Predictions of a model fitted to DFT for materials that may not exist (not first-principles results):

In2Se (P4/nmm), (001) surface; ML-r²SCAN+rVV10; specific surface energy 0.33 J/m²
Mg2SnH6Cl2O4 (Pmmm); ML-DFT (r2SCAN); bulk modulus B_0 32.2 GPa
La3Ir (Pnma); ML-r²SCAN, quasi-harmonic to first order; average linear CTE at room temperature (r2SCAN) 10.8 ppm/K
NaCuZrS3 (Cmcm), Tb substitutional on Na (TbNa), at the allowed chemical potentials that minimize its formation energy; ML-r²SCAN with HSE06 band edges (remark: further charges may be stable); formation energy with the Fermi level at midgap 0.32 eV